{"compound": "Y3As2Al9", "space_group": "Immm, no. 71", "method": "ML-r2SCAN", "reflectance at 450 nm [%]": 61.9}